the KTaxNb1−xO3 (x = 0.25)–PbZrO3 heterointerface, strained to Sr0.5Pb0.5SnO3 (001) was studied in an ML model of a dielectric-dependent hybrid + SOC (remark: this method failed a lab check), where its hole barrier from the first layer into the second equals -0.7 eV.
the InN(10-10)/LiF(100) interface was studied in ML-r²SCAN+rVV10 (remark: this method failed a lab check), where its work of separation equals 0.5 J/m².
W2Rb2O7 (P21/c, #14) was studied in ML-r²SCANh (remark: without LO-TO splitting), where its highest zone-center phonon frequency equals 966 cm-1.
SrLiPS4 (P31c, #159) was studied in ML-DFT (r2SCAN), where its electronic permittivity by r2SCAN equals 4.2.
Aluminum incorporated on the silicon sublattice (Al_Si) in HfSiO4 (I41/amd, #141) was studied in ML-DFT (r2SCAN) (remark: further charges may be stable), where its transition level above valence band (0/-1) equals 1.0 eV.
Within ML-DFT (r2SCAN), amorphous HfO2–SiO2–CaO–Bi2O3 (36.5 mol% HfO2, 30.9 mol% SiO2, 22.1 mol% CaO, 10.5 mol% Bi2O3) (remark: a learned potential made the glass) is found to have a static dielectric constant of 14.
Fe2Re3B (I4/mmm, #139) was studied in ML-DFT (r2SCAN), where its mean linear thermal expansion at 300 K equals 6 ppm/K.
Within ML-DFT (r2SCAN), the (100) surface of FeMo2B2 (P4/mbm, #127) is found to have a work function of 4.4 eV.
Bi(0001) on B-ended MgB2(10−14) (aluminium diboride structure) was studied in ML-r²SCAN+rVV10 (remark: this method failed a lab check), where its work of separation equals 0.8 J/m².
Lu2SiO5 (P321, #150) was studied in ML-DFT (r2SCAN), where its estimated band gap equals 4.9 eV.
Within ML-DFT (r2SCAN), Li2RuNbO6 (P21/c) is found to have an estimated band gap of 0.8 eV.
The (301) surface of NbGeSb (I4/mmm, #139) was studied in ML-DFT (r2SCAN), where its work function equals 4.5 eV.